Compound & Method & Remark & Work of separation [J/m²] \\
\hline
film of NiAl (110) on Ti-terminated PbTiO$_{3}$ (100) & ML-r²SCAN+rVV10 & this method failed a lab check & 1.27 \\
film of Na (110) on YAlO$_{3}$ (100) & ML-r²SCAN+rVV10 & this method failed a lab check & 0.72 \\
Zr(0001) on MgB2(10−11) (aluminium diboride structure) & ML-r²SCAN+rVV10 & this method failed a lab check & 3.49 \\
film of TiN (001) on tetragonal zirconia-type HfO$_{2}$ (101) & ML-r²SCAN+rVV10 & this method failed a lab check & 1.44 \\
film of Ti (0001) on Mo$_{2}$C (101) & ML-r²SCAN+rVV10 & this method failed a lab check & 5.29 \\
film of Rh (001) on Pt$_{2}$Si (100) & ML-r²SCAN+rVV10 & this method failed a lab check & 4.11 \\
film of Ta (110) on quartz-type GeO$_{2}$ (0001) & ML-r²SCAN+rVV10 & this method failed a lab check & 3.06 \\
film of AgMg (110) on ReB$_{2}$ (11$\bar{2}$0) & ML-r²SCAN+rVV10 & this method failed a lab check & 3.07 \\
film of Ru (0001) on VC (001) & ML-r²SCAN+rVV10 & this method failed a lab check & 3.70 \\
film of Co (0001) on PdSi (011) & ML-r²SCAN+rVV10 & this method failed a lab check & 3.30 \\
film of Ag (111) on TiC (001) & ML-r²SCAN+rVV10 & this method failed a lab check & 1.65 \\
Sc(0001) on Hf-ended SrHfO3(010) (orthorhombic perovskite structure) & ML-r²SCAN+rVV10 & this method failed a lab check & 2.09 \\
film of Ni (111) on TaC (001) & ML-r²SCAN+rVV10 & this method failed a lab check & 3.42 \\
film of In (101) on B-terminated ReB$_{2}$ (0001) & ML-r²SCAN+rVV10 & this method failed a lab check & 1.14 \\
film of La (111) on W-terminated W$_{2}$B (001) & ML-r²SCAN+rVV10 & this method failed a lab check & 3.21 \\
Sr(001) on LaAlO3(10−10) (rhombohedral perovskite structure) & ML-r²SCAN+rVV10 & this method failed a lab check & 0.99 \\
NiAl(110) on WO3(001) (monoclinic tungsten trioxide structure) & ML-r²SCAN+rVV10 & this method failed a lab check & 0.94 \\
Al(111) on CaTiO3(001) (orthorhombic perovskite structure) & ML-r²SCAN+rVV10 & this method failed a lab check & 1.20 \\
film of Rh (111) on YTaO$_{4}$ ($\bar{1}$11) & ML-r²SCAN+rVV10 & this method failed a lab check & 1.25 \\
Fe(110) on OsB2(210) (ruthenium diboride structure) & ML-r²SCAN+rVV10 & this method failed a lab check & 4.12 \\
film of RuAl (110) on Nb$_{2}$O$_{5}$ (100) & ML-r²SCAN+rVV10 & this method failed a lab check & 1.46 \\
film of Ir (111) on corundum-type In$_{2}$O$_{3}$ (11$\bar{2}$0) & ML-r²SCAN+rVV10 & this method failed a lab check & 1.85 \\
film of Re (0001) on Bi$_{2}$O$_{3}$ (010) & ML-r²SCAN+rVV10 & this method failed a lab check & 1.29 \\
film of CuPd (110) on MgO (110) & ML-r²SCAN+rVV10 & this method failed a lab check & 1.93 \\